However they are worded, all statements below give machine-learned estimates of the named method's results, not calculations or measurements. Some random noise has been added.

For a single B atom replacing Ge where Hf2Cu meets Ge(001) (remark: an idealized interface), the segregation energy (final minus initial energy as the dopant leaves the semiconductor interior for the best interface site) at the ML-r2SCAN level of theory is -1.5 eV.
This section concerns Si (Fd-3m) containing substitutional Se on the Si site and one Nb atom in an interstitial position as nearest neighbours (remark: all defects neutral), whose binding energy in ML-HSE06 is 0.8 eV.
At the ML-HSE06 level, the incremental binding energy (separate cluster and interstitial minus the combined complex, all neutral) for an interstitial Pt atom bound to the Bi3V cluster in Si is 1.43 eV.
The interstitial trapping energy (energy before capture minus energy after, neutral charge states throughout) that ML-HSE06 assigns to the Hf interstitial bound to a single Al4V defect in Ge (Fd-3m) is 2.55 eV.
What does ML-HSE06 give for the pairing energy (isolated neutral defects minus neutral pair, positive if bound) of a vacancy on the Y sublattice and Pt substituting for Y in adjacent positions in the Y2O3 (Ia-3) lattice? 1.46 eV.
With ML-HSE06, the interstitial-to-cluster binding energy for the complex formed when an extra B atom between lattice sites joins the BV complex in silicon (remark: all defects neutral) is about 6.9 eV.
Note on one Al atom in place of a host Ge atom in the interfacial region of Er5Si3/Ge(111) (remark: an idealized interface): solute segregation energy (energy with the dopant at its preferred interface site less that with it in the semiconductor) with ML-r2SCAN is -0.5 eV.
ML-HSE06 | Nb at an interstitial site with the Co_i defect as its nearest neighbour in SiGe, ordered as zinc blende (the real alloy is random) | binding energy (separated minus paired, all defects neutral) | about 1.1 eV
ML-r2SCAN | Co at an interstitial site at the plane of contact between TaC and Ge(110) (remark: an idealized interface) | segregation energy (best interface site versus semiconductor bulk, negative values favour pile-up) | -2.6 eV
The value we adopt for the ML-HSE06 complex binding energy (sum of the two neutral formation energies minus that of the neutral pair) of interstitial B with Cr occupying one Si site as its nearest neighbour in 3C-SiC is about 2.5 eV.
Evaluating the interfacial dopant segregation energy for Cu at an interstitial site at the plane of contact between ScRh and Si(001) (remark: an idealized interface) with ML-r2SCAN gives about -1.4 eV.
Checked the ML-HSE06 pairing energy (isolated neutral defects minus neutral pair, positive if bound) for the Ca_Hf substitutional defect and a single H interstitial side by side in HfO2 (P21/c) and got about 5.36 eV.
